compound & symmetry & case & functional & remark & result \\
\hline
GeO3RbTl & P-1, No. 2 & - & ML-r2SCAN & - & r2SCAN-BTE orientationally averaged lattice thermal conductivity at 300 K in the isotopically pure limit 0.9 W/(m·K) \\
BeIn2Ga2O7 & P63mc & - & ML-r2SCAN & - & bulk modulus B 191 GPa \\
AuPb3/CdZnTe2(110) interface & - & - & ML-r2SCAN & - & interface energy per unit area 0.3 J/m^2 \\
Li4O4Si & Cmcm, No. 63 & - & ML-r2SCAN & - & bulk modulus B 93 GPa \\
Na5S8SbW & Aem2, No. 39 & - & ML-r2SCAN & - & me* 2.4 mₑ \\
single-layer HfS2/Sc(0001) & - & - & ML-r²SCAN+rVV10 & - & ideal work of separation (unrelaxed) 2.7 J/m^2 \\
Y2O3 (yttrium oxide) & Pnma, No. 62 & hydrogen at an interstitial site (H_i), growth conditions most conducive to defect formation & ML-r²SCAN with HSE06 band edges & further charges may be stable & ΔHf (EF = E_VBM + Eg/2) 0.4 eV \\
AgCa2NiNp2Si6 & P6/mmm, No. 191 & - & ML-r2SCAN & - & estimated band gap Eg 0.0 eV \\
F3NSr3 & P21/m, No. 11 & (001) surface, from the bulk band edges & ML-r2SCAN & - & IP 2.9 eV \\
As2Ba4Bi3LiS6 & P-1, No. 2 & - & ML-r²SCAN+rVV10 & - & ΔEf -1.4 eV per atom \\
Au7Al5 intermetallic & R-3m, No. 166 & (01-12) surface & ML-r2SCAN & - & work function Φ 4.7 eV \\
GaAs/Zn0.75Mg0.25S0.5Se0.3125Te0.1875 heterostructure on a (110) GaAs substrate & - & - & ML-HSE06 with spin–orbit coupling & this method failed a lab check & barrier height for electrons going from GaAs to Zn0.75Mg0.25S0.5Se0.3125Te0.1875 0.2 eV \\